## tetragonal KCO in I4/mmm
ML-r²SCAN shifted to the HSE06 gap results
direct absorption at 589 nm: 0.0 per μm

## tetragonal InPaGe2O8 in I-4m2
ML-r²SCAN shifted to the HSE06 gap + SOC results
direct absorption at 589 nm: 0.0 per μm

## orthorhombic Gd3RhO7 in Cmcm
ML-r²SCAN shifted to the HSE06 gap results
direct absorption at 589 nm: 17.2 per μm

## tetragonal Zr2Ni2GaBi in I-42d
ML-r²SCAN shifted to the HSE06 gap + SOC results
direct absorption at 589 nm: 44.8 per μm

## monoclinic Na2Tl2SiO6 in C2/m
ML-r²SCAN shifted to the HSE06 gap results
direct absorption at 589 nm: 0.0 per μm

## Sr2SnS4 in Ama2
ML-r²SCAN+rVV10 shifted to the HSE06 gap results
direct absorption at 589 nm: 0.0 per μm

## tetragonal Hg2ZnSi2O7 in P-421m
ML-r²SCAN shifted to the HSE06 gap results
direct absorption at 589 nm: 0.0 per μm

## triclinic C8Li7F3O6PbS in P-1
ML-r²SCAN+rVV10 shifted to the HSE06 gap results
direct absorption at 589 nm: 0.0 per μm

## monoclinic Y4Ge13BAs2H3O19 in P2
ML-r²SCAN+rVV10 shifted to the HSE06 gap results
direct absorption at 589 nm: 0.1 per μm

## rhombohedral Li2Fe4AtIN12 in R3
ML-r²SCAN+U shifted to the HSE06 gap results
direct absorption at 589 nm: 10.1 per μm

## monoclinic K3LaTe3 in P21/m
ML-r²SCAN+rVV10 shifted to the HSE06 gap results
direct absorption at 589 nm: 0.0 per μm

## Sr4Tb2Te3Pb2O14 in Fm-3m
ML-r²SCAN shifted to the HSE06 gap results
direct absorption at 589 nm: 0.0 per μm